# Neural-network predictions for known or invented materials (not calculations)

a-SiO2/(Ti,La)Ox/a-HfO2 (Ti:La = 75:25 in the interlayer)
functional: ML-r²SCAN
remark: a learned potential made the glass; this method failed a lab check; the HfO2 is largely crystalline
Vth shift: -0.22 V

Cu2Al2TeS3 in C2, N on Te's site, in the growth that favours it most
functional: ML-r2SCAN with HSE06 band edges
remark: further charges may be stable
defect formation energy at mid-gap: 1.9 eV

cubic LaN(100)/cubic Cu3NbS4(110) interface
functional: ML-r2SCAN+rVV10 with HSE06 band edges
valence band lineup (LaN measured from Cu3NbS4): 1.2 eV

orthorhombic Mg6ZnSb in Amm2, no. 38
functional: ML-r²SCAN
plasma energy: 5.2 eV

Hf6Mo16Si7 in Fm-3m, (100) surface
functional: ML-RPBE
energy of sulfur adsorption with the revised Perdew–Burke–Ernzerhof (RPBE) functional: -3.2 eV

rhombohedral Mg6AlBi6Rh4 in R3m, no. 160
functional: ML-r²SCAN
plasma energy: 3.8 eV

monoclinic SnNb2O6 in C2/c, no. 15, Sn_{Nb} defect
functional: ML-r2SCAN with HSE06 band edges
remark: further charges may be stable
trap level Et − Ev (0/−1): 0.4 eV

orthorhombic TiRhB in Pnma, no. 62
functional: ML-GGA-PBEsol
compression modulus: 248 GPa

hexagonal Cr2AlC(0001) contact to rhombohedral LiTaO3(11-20)
functional: ML-r2SCAN+rVV10 with HSE06 band edges
remark: this method failed a lab check
φBn: 1.0 eV

C2H3ClCuN in Pnma
functional: ML-r2SCAN+rVV10
hole effective mass: 6 m₀

tetragonal NaLaRu3MnAs4 in P4mm, no. 99
functional: ML-r²SCAN
formation enthalpy: -0.7 eV per atom

film of Pt7Cu on GaAs(100)
functional: ML-r²SCAN
interfacial energy: -0.2 J/m²

SrZrxTi1−xO3 (x = 0.5)–BaZrO3 heterointerface, coherently strained to (001)-oriented KTaO3
functional: an ML model of a dielectric-dependent hybrid with spin–orbit coupling
remark: this method failed a lab check
valence band lineup (SrZr0.5Ti0.5O3 measured from BaZrO3): 0.1 eV

Si0.6Ba0.4O1.33N0.18 glass
functional: ML-r2SCAN with HSE06's shift
remark: a learned potential made the glass; this method failed a lab check
predicted Tauc-plot optical bandgap: 5.3 eV

cubic SrZrO3 in Pm-3m, no. 221, Zr_{i} defect
functional: ML-r2SCAN with HSE06 band edges
remark: further charges may be stable
trap level Et − Ev (+1/0): 4.5 eV

BiSbO3 in P213
functional: ML-G0W0 with spin-orbit coupling
predicted electronic band gap: 4.1 eV